## crystalline CoVC2 on amorphous ZrO2
ML-r2SCAN meta-GGA results
remark: a learned potential made the glass
unrelaxed Wad: 1.7 J/m2

## AuHf on amorphous HfO2
ML-r2SCAN meta-GGA results
remark: a learned potential made the glass
unrelaxed Wad: 3.3 J/m2

## crystalline AlW on amorphous Al2O3
ML-r2SCAN meta-GGA results
remark: a learned potential made the glass
unrelaxed Wad: 2.3 J/m2

## crystalline Ru3Ir in contact with amorphous Al2O3
ML-r2SCAN meta-GGA results
remark: a learned potential made the glass
unrelaxed Wad: 1.3 J/m2

## crystalline W3AlN4 on amorphous HfO2
ML-r2SCAN meta-GGA results
remark: a learned potential made the glass
unrelaxed Wad: 2.1 J/m2

## Rh3Sn in contact with amorphous ZrO2, with 4.5 interfacial O atoms per nm²
ML-r2SCAN meta-GGA results
remark: a learned potential made the glass
unrelaxed Wad: 2.4 J/m2

## Pt3Ta in contact with amorphous SiO2
ML-r2SCAN meta-GGA results
remark: a learned potential made the glass
unrelaxed Wad: 0.6 J/m2

## crystalline Hf3WC4 in contact with amorphous HfSiO4, with 7 interfacial O atoms per nm²
ML-r2SCAN meta-GGA results
remark: a learned potential made the glass
unrelaxed Wad: 1.6 J/m2

## crystalline Zr3TiN4 in contact with amorphous Al2O3
ML-r2SCAN meta-GGA results
remark: a learned potential made the glass
unrelaxed Wad: 1.6 J/m2

## PbFe in contact with amorphous ZrO2
ML-r2SCAN meta-GGA results
remark: a learned potential made the glass
unrelaxed Wad: 0.2 J/m2

## crystalline NbYC2 on amorphous SiO2
ML-r2SCAN meta-GGA results
remark: a learned potential made the glass
unrelaxed Wad: 2.0 J/m2

## Pt3Cr in contact with amorphous ZrO2
ML-r2SCAN meta-GGA results
remark: a learned potential made the glass
unrelaxed Wad: 2.1 J/m2